hexagonal Sr₄Si₃Ge₁₂BRh₂₄ in P-6m2 by ML-DFT (r2SCAN) -> plasma frequency ωp 2.57 eV
InIrTiAl in Pnn2 by ML-DFT (r2SCAN) -> plasma frequency ωp 2.63 eV
La2InSn9 in P4/mmm by ML-DFT (r2SCAN) -> plasma frequency ωp 5.30 eV
NbMo3Cr4 in P4/mmm by ML-DFT (r2SCAN) -> plasma frequency ωp 5.40 eV
tetragonal CrSc₂CaO in P4/mmm by ML-DFT (r2SCAN) -> plasma frequency ωp 2.24 eV
tetragonal Pd₁₂VCa₃ in P4/mmm by ML-DFT (r2SCAN) -> plasma frequency ωp 3.20 eV
tetragonal Ga₅RhY in P4/mmm by ML-DFT (r2SCAN) -> plasma frequency ωp 5.28 eV
monoclinic Pt₂CaGe₂ in P2₁/c by ML-DFT (r2SCAN) -> plasma frequency ωp 3.10 eV